ML-DD-RSH-CAM gives Ge at the Mg position (GeMg) in MgTiO3 (magnesium titanate) (R-3) (remark: further charges may be stable) a transition level above valence band (+1/0) of 5.0 eV. ML-r2SCAN meta-GGA predicts that PtW on amorphous HfO2 (remark: a learned potential made the glass; this method failed a lab check) has an effective work function of 4.4 eV. ML-HSE06 hybrid DFT predicts that Sb4Se7 (P-1) has an energy of formation of -0.2 eV per atom. an ML model of a learned potential gives a-Mg0.41Al0.41Si0.18O1.39 a density of 2.8 g/cm³.